Surrogate-model predictions

| Crystal | Functional | Remark | Ideal work of separation [J m-2] |
|---|---|---|---|
| Fe(110)/TiSi(110) interface | estimated r2SCAN+rVV10 | - | 3.5 |
| Pd20Te7(01-12)/SrTl(110) interface | estimated r2SCAN+rVV10 | - | 1.95 |
| LaZn(110)/KAgO(110) interface | estimated r2SCAN+rVV10 | this method failed a lab check: work of separation | 1.6 |
| Pm-3m TiRe(100) on Fd-3m NdMg2(100) | estimated r2SCAN+rVV10 | - | 3.6 |
| HfSi2(021)/La2O2S(0001) interface | estimated r2SCAN+rVV10 | this method failed a lab check: work of separation | 1 |
| ZnAs2(100)/BaSrTi2O6(110) [perovskite (100)] interface | estimated r2SCAN+rVV10 | - | 0.6 |
| R-3m RbNdO2(10-14) on P63mc CdSe(11-20) | estimated r2SCAN+rVV10 | - | 0.64 |
| ZrO2(110) (polar orthorhombic hafnia structure) with a Cu3Au(111) overlayer | estimated r2SCAN+rVV10 | this method failed a lab check: a work of adhesion's change between two substrates | 1.22 |
| Cs2HgO2(001)/cubic PbTiO3(100) interface | estimated r2SCAN+rVV10 | - | 0.36 |
| Pm-3m YbHg(110) on P6/mmm YbSi2(11-20) | estimated r2SCAN+rVV10 | - | 1.85 |
| P6322 Ni3N(0001) on P42/mnm IrO2(101) | estimated r2SCAN+rVV10 | - | 3.3 |
| Al(001) on Zr-ended SrZrO3(010) (orthorhombic perovskite structure) | estimated r2SCAN+rVV10 | this method failed a lab check: a work of adhesion's change between two substrates | 1.21 |
| WC(11-20)/Ca2SiO4(100) interface | estimated r2SCAN+rVV10 | this method failed a lab check: work of separation | 1.8 |
| NiMnSb(110)/LaOS(110) interface | estimated r2SCAN+rVV10 | this method failed a lab check: work of separation | 1.29 |
| Nb3Ge(100)/BiAlO3(11-20) interface | estimated r2SCAN+rVV10 | this method failed a lab check: work of separation | 3.34 |
| Os(0001)/RuB2(001) interface | estimated r2SCAN+rVV10 | - | 4.26 |